{"formula": "monoclinic Ti6C5", "sg": "C2/m, #12", "case": "neutral carbon vacancy, C-rich regime", "xc": "ML-DFT (r2SCAN)", "energy of formation [eV]": 1.86}
{"formula": "hexagonal MnGe", "sg": "P6/mmm, #191", "case": "neutral manganese vacancy, Mn-rich regime", "xc": "ML-DFT (r2SCAN)", "energy of formation [eV]": 1.49}
{"formula": "MnCu2Pd4O10", "sg": "P212121", "case": "neutral Pd vacancy, Pd-rich", "xc": "ML-r2SCAN+U", "energy of formation [eV]": 3.08}
{"formula": "triclinic Cs12Ag5BiCuV5Te24", "sg": "P1, #1", "case": "neutral silver vacancy, Ag-rich regime", "xc": "ML-r2SCAN+rVV10", "energy of formation [eV]": 0.96}
{"formula": "tetragonal In2AsN", "sg": "I-42d, #122", "case": "neutral nitrogen vacancy, N-rich regime", "xc": "ML-DFT (r2SCAN)", "energy of formation [eV]": 0.82}
{"formula": "orthorhombic TiNi3GeIr3", "sg": "Pmmm, #47", "case": "neutral nickel vacancy, Ni-rich regime", "xc": "ML-DFT (r2SCAN)", "energy of formation [eV]": 1.29}
{"formula": "Li5Ga2P", "sg": "P-6m2", "case": "neutral Ga vacancy, Ga-rich", "xc": "ML-DFT (r2SCAN)", "energy of formation [eV]": 1.42}
{"formula": "hexagonal Ti3V", "sg": "P63/mmc, #194", "case": "neutral titanium vacancy, Ti-rich regime", "xc": "ML-DFT (r2SCAN)", "energy of formation [eV]": 2.29}